Estimates for ideal, clean interfaces

According to ML-r²SCAN+rVV10, Ir(111) deposited on LuS(100) has a work of separation of 3.31 J m-2.

At the ML-r²SCAN+rVV10 level, NaO(0001) deposited on AlN(0001)A shows a work of separation of 1.73 J m-2.

At the ML-r²SCAN+rVV10 level, C2/m BaBiO3(10-1) on P-4m2 InGaAs2(100) [zincblende (110)] shows a work of separation of 1.7 J m-2.

According to ML-r²SCAN+rVV10, HgCdTe2(100) [zincblende (110)] deposited on HgCdO2(100) has a work of separation of 0.71 J m-2.